Estimates, from a fitted model

Table. ML-estimated band gap energy [electronvolts].
yttrium holmium sulfide Y0.16Ho1.84S3 is 2.50
Al2Cd6GeS11 is 2.85
Cs0.9Ag0.1F is 5.68
Rb2Ga2Sn0.6Ge0.4S6 is 2.87
P1.84As0.16O5 is 5.82
ZnIn2OSe3 is 1.86
neodymium holmium zinc sulfide Nd6Ho4Zn3S18 is 2.26
Ge0.19Sn0.81S is 1.28
Y1.9Nd0.1C3O9 (I213, No. 199) is 6.58
CuPbS2 is 1.00
YbFeO2.6S0.4 (Pnma, No. 62) is 1.84
GaP0.2Sb0.8 is 0.87
NaCd4Ga5Se12 is 2.26
indium iron iodide In0.94Fe0.06I3 is 2.23
Ca4NdPPt3O10 is 2.08
Cs0.92K0.08SiO7N3 is 3.79
KScP2Se6 is 1.89
CsYb0.25Ga0.75ZnS3 is 2.54
ytterbium magnesium iodide Yb2MgI8 is 2.69
molybdenum tungsten sulfide Mo0.68W0.32S2 is 1.99
MgCCl0.03O2.97 is 6.99
LiIn(BrO3)4 is 4.89
Hg3PS4I is 2.49
Ba2MgAs2O8 is 5.21
Cu2Cd0.92Zn0.08GeS2Se2 is 1.68
silver gallium indium selenide AgGa0.4In0.6Se2 (I-42d, No. 122) is 1.47
GePbSe2 is 0.79
TiSb25O39 is 3.05
SO is 3.51
potassium gold sodium sulfide K4Au2.4Na3.6S5 is 2.58
BaSbSe3 is 1.38
sodium samarium nitride NaSmN2 is 1.51